Surrogate-model predictions

Within estimated r2SCAN, interstitially diffusing Mn, q = 0 in zinc-blende ZnTe is found to have a hopping barrier for long-range diffusion of 0.48 eV.
The Cd_B-V_B pair with charge -4 in BN [F-43m] (zinc-blende) was studied in surrogate r2SCAN, where its migration barrier equals 3.24 eV.
Within surrogate HSE06, the N interstitial, q = +3 in SiC (3C) is found to have a kinetic barrier to long-range diffusion of 2.36 eV.
Within surrogate r2SCAN, interstitial C carrying total charge +2 in β-Ga2O3 is found to have a diffusion barrier of 1.25 eV.
Within ML-HSE06, P_Be with a neighbouring V_Be with charge -1 in BeO (wurtzite) is found to have an activation energy for migration of 2.57 eV.
Within ML-r2SCAN, C_O + V_O complex in the +2 charge state in hexagonal La2O3 is found to have an activation energy for migration of 1.19 eV.
Migration of interstitial Br in BAs [F-43m] (zinc-blende, charge +1) was studied in ML-estimated r2SCAN, where its migration energy equals 1.99 eV.
Within ML-predicted r2SCAN, B atom at an interstitial site, q = +3 in GaP [F-43m] (zinc-blende) is found to have a rate-limiting migration barrier of 1.22 eV.
Within ML-HSE06, interstitial As in charge state -1 in C [Fd-3m] (diamond-cubic) is found to have a kinetic barrier to long-range diffusion of 5 eV.
Interstitial As atoms [+5] in Y3Al5O12 [Ia-3d] (garnet) was studied in ML-predicted r2SCAN, where its energy barrier for diffusion (excluding formation) equals 1.68 eV.
Within ML-predicted r2SCAN, vacancy-mediated Pd diffusion in TaN [P-6m2] (WC-type, on N's site, paired with a vacancy of N) is found to have a rate-limiting migration barrier of 4.58 eV.
The 0 state of Co atom at an interstitial site in AlAs [F-43m] (zinc-blende) was studied in ML-r2SCAN, where its migration barrier equals 0.42 eV.
Within ML-predicted r2SCAN, Pd_int carrying total charge +2 in cuprite Cu2O is found to have a rate-limiting migration barrier of 0.95 eV.
Ga atom at an interstitial site with charge +1 in GeO2 (rutile) was studied in ML-predicted r2SCAN, where its rate-limiting migration barrier equals 0.6 eV.
Within ML-HSE06, Ta migration by the interstitial mechanism in Sc2O3 [Ia-3] (bixbyite, charge +5) is found to have a kinetic barrier to long-range diffusion of 2.5 eV.
Substitutional Y on the Co sublattice diffusing with a Co vacancy in Co (hcp) was studied in estimated r2SCAN, where its activation energy for migration equals 1.29 eV.
Within ML-estimated HSE06, interstitial Sb diffusion in CaF2 [Fm-3m] (fluorite-type, charge -1) is found to have a long-range migration barrier of 0.76 eV.
The interstitial Ni atom with charge 0 in SiGe (ordered zinc-blende) was studied in ML-estimated HSE06, where its migration energy equals 0.55 eV.
Within surrogate HSE06, diffusion of interstitial vanadium in monoclinic ZrO2 (q=+3) is found to have a migration barrier of 2.32 eV.
Mn migration by the interstitial mechanism in AlN [P63mc] (wurtzite, charge +1) was studied in ML-estimated HSE06, where its diffusion barrier equals 2.51 eV.
Y migration by the vacancy mechanism in ZnSe [F-43m] (zinc-blende, on Zn's site, paired with a vacancy of Zn, charge -1) was studied in surrogate r2SCAN, where its hopping barrier for long-range diffusion equals 1.66 eV.
Within ML-estimated HSE06, Pd migration by the interstitial mechanism in TiO2 [I41/amd] (anatase, charge +4) is found to have a long-range migration barrier of 1.48 eV.
Vacancy-assisted P on Ga sites (with V_Ga), q = 0 in zinc-blende GaSb was studied in ML-r2SCAN, where its migration barrier equals 1.89 eV.
Within surrogate r2SCAN, diffusion of interstitial vanadium in bulk 2H-WS₂ (q=+2) is found to have a migration barrier of 1.28 eV.
Within ML-r2SCAN, interstitially diffusing Pt, q = 0 in ZnS [F-43m] (zinc-blende) is found to have a migration enthalpy of 0.81 eV.
Vacancy-mediated Re diffusion in TiC [Fm-3m] (rock-salt, on C's site, paired with a vacancy of C) was studied in estimated r2SCAN, where its migration barrier equals 4.65 eV.
Ru in interstitial configuration carrying total charge 0 in CdTe [F-43m] (zinc-blende) was studied in ML-predicted HSE06, where its migration barrier equals 0.82 eV.
Within ML-predicted r2SCAN, vacancy-assisted Ti on Zn sites (with V_Zn) in charge state -1 in wurtzite ZnO is found to have a kinetic barrier to long-range diffusion of 1.36 eV.
Within ML-r2SCAN, diffusing Si interstitials in the 0 charge state in Ge (diamond-cubic) is found to have a migration energy of 0.63 eV.
The interstitial Ru atom [+4] in HfO2 (monoclinic) was studied in surrogate r2SCAN, where its long-range migration barrier equals 3.24 eV.
Within ML-predicted HSE06, In migration by the interstitial mechanism in Si2N2O [Cmc21] (orthorhombic, charge +3) is found to have a migration enthalpy of 1.02 eV.
The +3 state of the Ru interstitial in rhombohedral LiTaO3 was studied in estimated r2SCAN, where its migration barrier equals 2.77 eV.